Estimates, from a fitted model

ML-estimated high-frequency dielectric constant
PbNBr (R$\bar{3}$m, rhombohedral): 6.6
Cs$_{10}$Tb$_3$HgBr$_{21}$: 2.82
CHf0.2Ti0.8O3 (P4mm): 4.07
Y$_2$CuTc$_2$O$_{11}$: 4.40
Ba$_{0.0736}$Mn$_{1.7664}$Al$_{0.32}$Si$_{0.84}$S$_4$: 5.9
Lu$_2$Te$_3$: 9.1
CeCuH$_4$Cl$_2$O$_4$: 3.30
Al$_6$Zn$_4$Se$_{13}$: 5.6
RbTbZnSe3: 5.2
H$_2$Ge: 4.53
Ba2Sb2Te4Se: 16.2
Rb3HSe: 3.38
Sm$_6$Cu$_5$Ir$_4$S$_{20}$: 9.8
ZrN$_{0.8}$P$_{0.2}$Br: 5.8
NiS1.78Se0.22: 10.3
Ba$_2$Tl$_4$Ag$_4$Sn$_3$S$_{12}$: 6.7
BiH$_3$ (Pnma, orthorhombic): 6.7
Pb$_3$SrTa$_2$O$_9$: 5.4
TbGdO$_3$: 4.19
Zn$_2$Mn$_3$S$_8$: 7.9
KGaS$_2$ (I$\bar{4}$2d, tetragonal): 4.13
VIn2Se4: 8.6
Cs$_2$CoO$_2$: 3.35
In2FeO4: 4.15
MnBi$_{0.16}$Sb$_{1.84}$Te$_4$: 30.1
BaEu$_2$O$_4$ (C2/m, monoclinic): 4.30
CoBH$_6$: 4.37
CsInW$_2$O$_8$: 2.93
LuGaO3: 3.67
Ho2CoSe4: 7.8
BaTe$_4$Pb$_3$O$_{12}$: 4.56
K$_2$Zn$_2$Te$_3$: 5.6